Estimates, from a fitted model

Columns: ML-estimated band gap [electron volts]; ML-estimated Debye temperature [K]
Rb0.9Cl0.1PBaO4 = 6.60 310
BaAg2SiS4 = 2.40 220
TaTl3Pd2O6 = 1.30 210
Pb0.76Ag0.24Se = 0.32 150
Rb2MgGe3Te8 = 1.00 140
Al1.98Bi0.02O3 = 7.03 940
TeW3Se7Br6 = 1.35 140
Na0.8K0.2PrC2F8 = 7.09 260
Fe0.15Co0.85S = 0.59 400
CsSI4O3F9 = 2.82 140
TiMn0.45Ni0.55O3 (R-3) = 2.16 560
Ba3GaSe4I = 2.78 180
EuCu3Bi4O12 (Im-3) = 0.90 340
NaTmTe2 = 2.26 190
ZnAlSbS = 1.52 300
Br2ZnS5 (Cmcm) = 2.41 170
Mn2C(NCl)2 = 4.22 280
Ba0.44Sr1.56ZnWO6 = 3.63 370
CaSn7P10 = 0.85 300
Cs2TiBi4O9 = 2.86 220
SrSn3I8O8 = 1.93 160
Cd0.61Hg0.39Se = 0.80 160
Nb1.2Ta4.8VSb3O25 = 3.37 400
BaCdSi2O6 (Cmcm) = 4.75 400
Li3CuP2H6AsO13 = 3.70 470
BVSe4 = 1.09 200
Na2Nb4Se3.98S0.02O19 = 3.57 360
Eu0.82Dy0.18PO4 = 3.35 450
Mg2Gd2Se2O3 (I4/mmm) = 3.42 320
As8S5.67Te2.43 = 1.43 180
Zn5.49GaSn0.51O8 = 3.02 430
KIn0.06Ho0.94S2 = 3.81 290